Machine-learning estimates for materials that may not exist (not calculations):

With ML-r2SCAN+rVV10 with HSE06 band edges, we obtain for a Pb(111) coating on YAlO3(010) an electron Schottky barrier of 3.70 eV.
With ML-r2SCAN+rVV10 with HSE06 band edges, we obtain for a Ta(110) coating on InTaO4(010) an electron Schottky barrier of 1.14 eV.